Machine-learning estimates, not calculations

4H-silicon carbide, potassium–gallium complex (K_{i}–Ga_{Si}) / estimated HSE / binding energy (energy cost of separating the pair) for Ga_{Si}^- + K_{i}^+ ⇌ (Ga_{Si}-K_{i})^0: 0.68 eV